Crystal & Space group & Method & Incompressibility K [GPa] \\
\hline
Ti$_5$ScAl$_3$ & P4/mmm, no. 123 & ML-r²SCAN & 103 \\